CrSi8As7S8 in P1 by ML-HSE06 -> high-frequency dielectric constant 7.6
gallium chloride (GaCl$_3$) in Cmce by ML-r2SCAN -> ε$_∞$ (r2SCAN) 2.8
cobalt lanthanum fluoride (CoLa$_2$F$_8$) in C2/m by ML-r2SCAN0 -> high-frequency dielectric constant 2.4
As4 Be1 Ga2 Ge1 in I$\bar{4}$ by ML-r2SCAN -> ε$_∞$ (r2SCAN) 12
Ba2Ag2TeS2 in C2/m by ML-r2SCAN and r2SCAN+rVV10 -> high-frequency dielectric constant 6.4
strontium tin arsenide (SrSnAs$_2$) in I$\bar{4}$2d by ML-HSE06 -> high-frequency dielectric constant 10
Ca2 Ge1 O4 in I4/mmm by ML-HSE06 -> high-frequency dielectric constant 3.5
cesium lead mercury bromide (Cs$_8$Pb$_7$HgBr$_{24}$) in P$\bar{1}$ by ML-r2SCAN -> ε$_∞$ (r2SCAN) 4.3
Ge1 In2 Se1 Te1 in P3m1 by ML-r2SCAN+rVV10 and HSE06 -> high-frequency dielectric constant 10
copper rhenium chloride (Cu$_2$ReCl$_6$) in P$\bar{3}$ by ML-r2SCAN and r2SCAN+rVV10 -> high-frequency dielectric constant 5.1
As2 Ba2 Hg1 P2 Sr2 Zn1 in C2/m by ML-HSE06 -> high-frequency dielectric constant 9
NaNbAl3VWO12 in Cm by ML-r2SCAN -> high-frequency dielectric constant 4.4
barium tin arsenide (BaSn$_2$As$_2$) in P4$_2$mc by ML-HSE06 -> high-frequency dielectric constant 12
potassium magnesium chloride (K$_6$MgCl$_8$) in P6$_3$/mmc by ML-r2SCAN and r2SCAN+rVV10 -> high-frequency dielectric constant 2.3
strontium magnesium oxide (Sr$_{35}$MgO$_{36}$) in P3$_2$ by ML-r2SCAN0 -> high-frequency dielectric constant 3.1
H1 Mn1 O5 P1 in P$\bar{1}$ by ML-HSE06 -> high-frequency dielectric constant 4.4
H1 O4 P1 Rb2 in P2$_1$ by ML-HSE06 -> high-frequency dielectric constant 2.3
ZnMn3O7 in P-1 by ML-r2SCAN+U and HSE06 -> high-frequency dielectric constant 5.8
ZnAl10O16 in R3m by ML-r2SCAN -> ε$_∞$ (r2SCAN) 3.0
magnesium zinc aluminum oxide (MgZnAl$_4$O$_8$) in R3m by ML-HSE06 -> high-frequency dielectric constant 3.0
magnesium zinc telluride (MgZnTe$_4$) in Pc by ML-HSEsol -> high-frequency dielectric constant 9
Be7SiN6 in C222 by ML-HSE06 -> high-frequency dielectric constant 4.3
barium silver zirconium selenide (Ba$_2$Ag$_2$ZrSe$_5$) in C2/m by ML-r2SCAN and r2SCAN+rVV10 -> high-frequency dielectric constant 9
Ag2CdSnSe4 in P-42m by ML-r2SCAN -> ε$_∞$ (r2SCAN) 9